crystal	space group	method	absolute value of the hydrostatic piezoelectric charge coefficient [pC/N]
As₄MgSi₂Zn	I4̄	ML-r2SCAN	0.00
Cu₂GeMgSe₄	P2	ML-r2SCAN+rVV10 and r2SCAN	0.23
FMgO₂Tl	P4mm	ML-r2SCAN	5.58
MgGa2Te3Se	P1	ML-r2SCAN+rVV10 and r2SCAN	0.61
ZnH4As2O8	I-42d	ML-r2SCAN	1.14
As₂CO₈Sr	I4̄m2	ML-r2SCAN	0.04
Li3MgGa4NO7	Pmc21	ML-r2SCAN	0.72
YInV2O8	I-4m2	ML-r2SCAN	0.02
Ca₂Ge₈O₂₀Th	I422	ML-r2SCAN	0.00
BaLaNbO₆Zn	P1	ML-r2SCAN	7.09
C₈O₂₀Sr₂Th	I422	ML-r2SCAN	0.03
GeHgS₄Sr	Ama2	ML-PBEsol+U	1.36
HoO₃Y	C2	ML-r2SCAN	0.21
I₄IrO₁₂Rb	C2	ML-r2SCAN	27.79
Ag₂F₂OSr₂Te	P4mm	ML-r2SCAN	0.62
Cs₆FeO₄	P6₃mc	ML-r2SCAN	1.28
O₃Sr₂Zn	Cmc2₁	ML-r2SCAN	3.00
DyF₆Y	P321	ML-r2SCAN	0.09
BeCdSi2As4	I-4	ML-r2SCAN	0.01
AsGd₂O₈V	I4̄m2	ML-r2SCAN	0.06
Mn₂S₃V	Cm	ML-r2SCAN+rVV10 and r2SCAN	3.48
Ag₂AlInTe₄	I4̄	ML-r2SCAN+rVV10 and r2SCAN	0.00
BeSe₂Zn	Cm	ML-r2SCAN and HSE06	0.31
Mg8N4Te	R3m	ML-r2SCAN	0.81